{"compound": "monoclinic In₄AuSe₂O", "space_group": "C2/m", "method": "ML-r²SCAN+rVV10", "reflectance (550 nm) [%]": 43.2}
{"compound": "orthorhombic iridium zinc boride (Ir₇Zn₅B₃)", "space_group": "Pmma", "method": "ML-DFT (r2SCAN)", "reflectance (550 nm) [%]": 47.1}